In3SbS4 [Pnma]
functional: ML-r2SCAN and HSE06
maximum IR mode intensity: 788 km/mol

Nd2MgCO6 [P2_1/c]
functional: ML-DFT (r2SCAN)
maximum IR mode intensity: 1455 km/mol

Ra2LaRuO6 [Fm-3m]
functional: ML-DFT (r2SCAN)
maximum IR mode intensity: 5837 km/mol

Gd3GaS6 [P-3m1]
functional: ML-DFT (r2SCAN)
maximum IR mode intensity: 1358 km/mol

Ac2N2Te [C2/c]
functional: ML-DFT (r2SCAN)
maximum IR mode intensity: 1089 km/mol

Sr2Zn2S2TeSe [P3m1]
functional: ML-DFT (r2SCAN)
maximum IR mode intensity: 708 km/mol

Ti3WO9 [P2]
functional: ML-r2SCAN+rVV10 and r2SCAN
maximum IR mode intensity: 3469 km/mol

Sc2Ag2Te3S [I4_1/amd]
functional: ML-r2SCAN+rVV10 and r2SCAN
maximum IR mode intensity: 1322 km/mol

KGd2CuSe4 [Cmcm]
functional: ML-r2SCAN and PBEsol
maximum IR mode intensity: 525 km/mol

Mg2VN3 [Cmc21]
functional: ML-DFT (r2SCAN)
maximum IR mode intensity: 2243 km/mol

NaAgF4 [P2_1/c]
functional: ML-r2SCAN+U and HSE06
maximum IR mode intensity: 272 km/mol

La2DyH3F6 [P2_1/c]
functional: ML-DFT (r2SCAN)
maximum IR mode intensity: 1743 km/mol

Cd3PSe4Br2Cl [Pna2_1]
functional: ML-r2SCAN+rVV10 and r2SCAN
maximum IR mode intensity: 330 km/mol

La7ErHO8F7 [F-43m]
functional: ML-DFT (r2SCAN)
maximum IR mode intensity: 5622 km/mol

AgNiScF6 [P-31c]
functional: ML-DFT (r2SCAN)
maximum IR mode intensity: 976 km/mol

Li2SO4 (lithium sulfate) [R-3]
functional: ML-DFT (r2SCAN)
maximum IR mode intensity: 1007 km/mol